Surrogate-model predictions

Formula & Symmetry & System & Functional & Remark & Result \\
\hline
wurtzite AlN & P63mc & La on Al's site next to Zr on Al's site & ML-predicted HSE06 & shallow levels aren't counted & (+/2+) defect level above the top of the valence band 0.15 eV \\
zincblende SiGe & - & pair made of In incorporated on the Si sublattice and Zn incorporated on the Ge sublattice, an ordered alloy & surrogate HSE06 & - & pairing energy (positive means attraction) for neutral defects 0 eV \\
fluorite CaF$_{2}$ & - & pair made of K incorporated on the Ca sublattice and Mo incorporated on the Ca sublattice & ML-predicted HSE06 & shallow levels aren't counted & (0/+) defect level above the top of the valence band 4.73 eV \\
ZrHfO$_{4}$ & Pc, No. 7 & pair made of Al incorporated on the Zr sublattice and a vacant Hf site, an ordered alloy & ML-predicted HSE06 & shallow levels aren't counted & (-/0) defect level below the bottom of the conduction band 4.37 eV \\
alpha-Al2O3 & R-3c & interstitial H next to interstitial Li & surrogate HSE06 & - & pairing energy (positive means attraction) for ($\mathrm{H_{i}}$-$\mathrm{Li_{i}}$)[0] formed from $\mathrm{H_{i}}$[-] + $\mathrm{Li_{i}}$[+] 1.07 eV \\
ZnTe & - & interstitial P diffusion, charge state +1 & estimated HSE06 & - & migration barrier 0.61 eV \\
zinc-blende GaSb & F-43m & interstitial Co next to interstitial O & surrogate HSE06 & - & pairing energy (positive means attraction) for ($\mathrm{Co_{i}}$-$\mathrm{O_{i}}$)[+] formed from $\mathrm{Co_{i}}$[+] + $\mathrm{O_{i}}$[0] 0.23 eV \\
monoclinic ZrO$_{2}$ & - & pair made of C incorporated on the O sublattice and a Co interstitial defect & estimated HSE06 & shallow levels aren't counted & (+/2+) defect level below the bottom of the conduction band 2.63 eV \\
4H-SiC & P63mc & Sn on C's site next to interstitial O & estimated HSE06 & - & pairing energy (positive means attraction) for ($\mathrm{Sn_{C}}$-$\mathrm{O_{i}}$)[2-] formed from $\mathrm{Sn_{C}}$[0] + $\mathrm{O_{i}}$[2-] 0.45 eV \\
GaAs & - & interstitial Zr diffusion, charge state 0 & ML-predicted HSE06 & - & migration barrier 1.79 eV \\
GaP & F-43m & Be migration by the interstitial mechanism, zinc-blende, charge 0 & ML-predicted r2SCAN & - & migration barrier 0.86 eV \\
HfO2 & Pca21 & vacancy of O next to interstitial Fe & ML-estimated HSE06 & - & pairing energy (positive means attraction) for ($\mathrm{Va_{O}}$-$\mathrm{Fe_{i}}$)[3+] formed from $\mathrm{Va_{O}}$[2+] + $\mathrm{Fe_{i}}$[+] 0.22 eV \\